FeSeS (Pmn21) was studied in ML-r2SCAN, where its shear modulus equals 115 GPa.

C₈H₂₂MnSi₂ (P-1, no. 2) was studied in ML-r2SCAN, where its mean linear thermal expansion at 300 K equals 26 ppm/K.

SrZrO3/NaNb0.75Sb0.25O3 on K0.5Ag0.5NbO3(001) was studied in an ML model of a dielectric-dependent hybrid + spin-orbit coupling (remark: this method failed a lab check), where its electron barrier from the first layer into the second equals -2.1 eV.

PdMg₅N₄ (101) (Pm, no. 6) was studied in ML-r2SCAN+rVV10, where its ionization potential equals 3.8 eV.

F at the O position in AgAuO₂ (P2₁/c, no. 14) was studied in ML-r2SCAN with HSE06 band edges (remark: further charges may be stable), where its transition level above valence band (+1/0) equals 1.2 eV.

Within ML-r2SCAN+rVV10, AuZn (111) [Pm-3m] grown on NbSb₂ (20-1) [C2/m] (remark: this method failed a lab check) is found to have a work of separation of 1.6 J/m².

Within ML-r2SCAN+rVV10, ZnCoOF₃ (Pmn2₁, no. 31) is found to have a shear modulus of 44 GPa.

Within ML-r2SCAN with HSE06's shift, amorphous 90.7SrO–9.3Al₂O₃ (mol%) (remark: a learned potential made the glass; this method failed a lab check) is found to have an estimated Tauc gap of 4.0 eV.

Within ML-r2SCAN+rVV10 with HSE06 band edges, Ti(0001) on ZrO2(210) (polar orthorhombic hafnia structure) is found to have an electron barrier of 1.0 eV.

Within ML-r2SCAN+rVV10 with HSE06 band edges, a film of Cu (100) [Fm-3m] on Ca₃PN (110) [Pm-3m] (remark: this method failed a lab check) is found to have an electron barrier of 1.5 eV.

Within ML-r2SCAN and r2SCAN+rVV10, ordered K₂Zn₀.₅Cd₀.₅Br₄ (I4/mcm, no. 140) is found to have a static dielectric constant of 8.

Within ML-r2SCAN+rVV10, La₄Sb₃Cl (I4/mmm, no. 139) is found to have a shear modulus of 32 GPa.

Within ML-r2SCAN, Rb₂SeF₆ (P-3m1, no. 164) is found to have an estimated band gap of 4.5 eV.

Within ML-r2SCAN+rVV10, V₃Zn₉Ag₄Pt₂ (11-20) (P-62m, no. 189) is found to have a work function of 4.4 eV.

LuTc4B (P6/mmm) was studied in ML-r2SCAN, where its estimated band gap equals 0.0 eV.

Within ML-r2SCAN, a dilute Ge solute in Pt (Fm-3m, no. 225) is found to have a heat of solution from its element of -0.7 eV.

Within ML-r2SCAN, a-Al₀.₅₈Ga₀.₄₂O₁.₃₄₈N₀.₁₀₁ (remark: a learned potential made the glass) is found to have a formation energy of -2.6 eV/atom.

Ca₂MoO₄ (Pbam, no. 55) was studied in ML-r2SCAN0 (remark: without LO-TO splitting), where its highest zone-center phonon frequency equals 686 cm⁻¹.

Ca₇Mg₃Zr₆InPd (Pm-3, no. 200) was studied in ML-r2SCAN, where its shear modulus equals 25 GPa.

Ba₂Pt₃SbO₁₂ (R-3m, no. 166) was studied in ML-r2SCAN, where its plasma frequency equals 1.0 eV.

Within ML-r2SCAN+U, ScU₂Zn₃Mo₂O₁₂ (C2/c, no. 15) is found to have a mean electron effective mass of 10 electron masses.

Within ML-r2SCAN, crystalline NbZrN2 on amorphous ZrO2 (remark: a learned potential made the glass) is found to have a unrelaxed work of separation of 2.4 J/m².

Within ML-r2SCAN+rVV10 with HSE06 band edges, Ir(001) on ZnTiO3(0001) (ilmenite structure) is found to have an electron barrier of 2.3 eV.

Within ML-r2SCAN, Nb₃As₂ (P4/m, no. 83) (remark: without LO-TO splitting) is found to have a highest zone-center phonon frequency of 291 cm⁻¹.